Estimates, from a fitted model

Columns: ML-estimated E_g [eV]; ML-estimated formation enthalpy [eV/at.]; ML-estimated Debye temperature [kelvin]; ML-estimated average atomic volume [Å³]; ML-estimated thermal conductivity [W/(m K)]
BeCdIn2Se5 is 2.0, -0.70, 210, 25, 1.64
NaCu4P3Se12 [C2/c] is 1.6, -0.30, 191, 24, 0.88
HgBaSiSe4 [Ama2] is 2.7, -1.06, 173, 29, 0.52
NiMnY2Se6 is 0.67, -1.30, 233, 22, 1.14
Ag0.47Rb0.53B3O5 is 3.6, -2.45, 389, 12.3, 2.26
Sr2DyYS5 [P-1] is 2.8, -2.39, 295, 25, 1.28
Sr2As2S3O2 is 2.7, -1.66, 253, 22, 1.33
TlIrBr4 is 2.0, -0.61, 111, 30, 0.63
Cd0.86Zn0.14O is 2.6, -1.38, 348, 12.7, 4.10
Cs2AgBi0.33Sb0.67Br6 is 2.1, -1.23, 139, 36, 0.342
Pb0.4Ca0.3Sr0.06Ba0.24MoO4 [I41/a] is 3.6, -2.30, 301, 14.7, 1.85
ZnS0.5O0.5 [F-43m] is 3.0, -1.38, 364, 15.5, 10.1
Li2SrPb0.02Sn0.98S4 is 3.0, -1.41, 287, 22, 1.92
Dy4P2S9 is 2.3, -1.63, 279, 22, 1.35
KH3Se1.88Si0.12O6 is 4.9, -1.19, 274, 13.0, 1.23
In4AsP3 is 1.1, -0.35, 285, 26, 17.5
Sr2GeS4 is 3.1, -1.64, 255, 25, 1.34
Rb2AgBiI5.3Br0.7 is 1.9, -0.95, 121, 41, 0.278
Zn0.9Ga0.05P0.1S0.95 is 3.0, -0.97, 341, 19.9, 3.58
NbPbO3 is 2.4, -2.25, 327, 13.6, 10.9
W2Ag4In4Li2O15 is 2.8, -1.65, 302, 12.8, 1.48
SmSc0.95Y0.05O3 is 5.5, -3.90, 512, 12.8, 2.51
TlCuI3 is 1.6, -0.45, 112, 35, 0.384
InAs0.94Ge0.06 is 0.47, -0.26, 242, 28, 9.2